# Output of a DFT surrogate for known or invented materials (not simulated directly)

Calculations on the mercury nickel oxide Hg5Ni3O8 in No. 166 with ML-DFT (r2SCAN) yield an electron band mass of 0.44 m0.

With ML-r2SCAN+rVV10, we obtain for the cesium potassium cadmium bromide CsKCdBr4 in No. 11 an electron band mass of 0.42 m0.

With ML-r2SCAN+rVV10, we obtain for C17H13BrN4O2S in P-1 an electron band mass of 7.8 m0.

With ML-DFT (r2SCAN), we obtain for Li10PbZr2O10 in C2/m an electron band mass of 1.21 m0.

With ML-r2SCAN+U, we obtain for SnV4O9 in P4/n an electron band mass of 9.7 m0.

Calculations on KSb(PO4)2 in R-3 with ML-DFT (r2SCAN) yield an electron band mass of 1.09 m0.

With ML-r2SCAN+rVV10, we obtain for C10H12F2CuN4O2 in No. 2 an electron band mass of 26.8 m0.

Calculations on ZnIn2Se2S2 in No. 5 with ML-DFT (r2SCAN) yield an electron band mass of 0.188 m0.

Calculations on the silver niobium fluoride AgNbF6 in No. 35 with ML-r2SCAN+rVV10 yield an electron band mass of 12.1 m0.

Calculations on the zirconium thallium tin selenide ZrTl8Sn4Se14 in No. 1 with ML-r2SCAN+rVV10 yield an electron band mass of 0.84 m0.

Calculations on Pb3O2(OH)2 in No. 82 with ML-r2SCAN, over all directions yield an electron band mass of 0.78 m0.

Calculations on Ba4LaYTa2O12 in No. 2 with ML-DFT (r2SCAN) yield an electron band mass of 0.79 m0.

With ML-DFT (r2SCAN), we obtain for ordered Rb0.5K1.5ZnPb in No. 6 an electron band mass of 0.63 m0.

With ML-r2SCAN+rVV10, we obtain for SrAtBr2 in No. 12 an electron band mass of 1.39 m0.

With ML-r2SCAN+rVV10, we obtain for K6Na2Br3ClF4 in No. 129 an electron band mass of 0.48 m0.

With ML-r2SCAN+rVV10, we obtain for Li2PbGeS4 in I-42m an electron band mass of 0.51 m0.

Calculations on Li8CaCr6HgO24 in Cc (carriers: electrons) with ML-HSE06 with spin-orbit coupling where it matters yield an electron band mass of 11.0 m0.

With ML-DFT (r2SCAN), we obtain for CaCl2F12 in No. 147 an electron band mass of 6.7 m0.

With ML-r2SCAN+U, we obtain for TiV2O7 in C2 an electron band mass of 1.33 m0.

Calculations on the thallium cadmium zirconium fluoride TlCd3Zr3F20 in No. 176 with ML-DFT (r2SCAN) yield an electron band mass of 2.52 m0.

With ML-DFT (r2SCAN), we obtain for Cr8FeGe3Se8S8 in No. 1 an electron band mass of 3.8 m0.

Calculations on the manganese tantalum oxide MnTaO4 in No. 30 with ML-r2SCAN+U yield an electron band mass of 2.33 m0.

Calculations on Sn16H28Cl2N4NiO8 in No. 2 with ML-r2SCAN+rVV10 yield an electron band mass of 2.00 m0.

Calculations on Ta2Ti4Rh2O15 in P21/c with ML-r2SCAN+U yield an electron band mass of 2.9 m0.